| compound | symmetry | case | theory | direction-averaged surface stress (tensile positive) [N/m] |
|---|---|---|---|---|
| monoclinic Ni2S2O7 (010) | #12 | - | ML-r²SCAN+U | 0.7 |
| rhombohedral PtRaF6 (10-10) | #166 | - | ML-r²SCAN | 0.6 |
| tetragonal Sn2In4Ba (301) | #136 | - | ML-r²SCAN | 0.7 |
| tetragonal SrLiP (116) | #131 | - | ML-r²SCAN | 0.4 |
| rhombohedral lithium triflate (LiCSO3F3) | #148 | (0001) face | ML-r²SCAN+rVV10 | -0.1 |
| Cd3BeS4 | P-43m | (100) surface | ML-r²SCAN | -0.3 |
| tetragonal In3Ru4Ti (110) | #111 | - | ML-r²SCAN | 2.6 |
| monoclinic C4H8BNaO4 (001) | #15 | - | ML-r²SCAN+rVV10 | 0.0 |
| GdSr2Ge2 | I4/mmm | (101) surface | ML-r²SCAN | 0.5 |
| tetragonal Ni2RhNb (100) | #123 | - | ML-r²SCAN | 2.1 |
| monoclinic ZnIrSr4 (11-2) | #15 | - | ML-r²SCAN | 0.4 |
| monoclinic CdCu2SiP4 (010) | #7 | - | ML-r²SCAN+rVV10 | 0.5 |
| monoclinic Hf3Sr2O8 (100) | #12 | - | ML-r²SCAN | -0.7 |
| hexagonal Mn7N3 (10-10) | #186 | - | ML-r²SCAN | 0.6 |
| V2Zn5Ge5 | Cmcm | (010) surface | ML-r²SCAN | 1.1 |
| Ca2MgO3 | P-3m1 | (10-11) surface | ML-r²SCAN | 1.1 |
| trigonal Al2YF9 (01-11) | #164 | - | ML-r²SCAN | 1.2 |
| monoclinic Mo3C2 (20-1) | #12 | - | ML-r²SCAN | 1.7 |
| trigonal AlTlO2 (10-12) | #164 | - | ML-r²SCAN+rVV10 | 0.5 |
| rhombohedral PdCaF6 (10-11) | #148 | - | ML-r²SCAN | 0.0 |
| monoclinic SrInSe3 (10-1) | #11 | - | ML-r²SCAN+rVV10 | 0.3 |
| cubic potassium hexabromoplatinate(IV) (K2PtBr6) | #225 | (331) face | ML-r²SCAN+rVV10 | 0.1 |
| monoclinic Ba2CuAs2O8 (20-1) | #12 | - | ML-r²SCAN | 0.2 |
| triclinic BaKP (01-1) | #2 | - | ML-r²SCAN+rVV10 | 0.4 |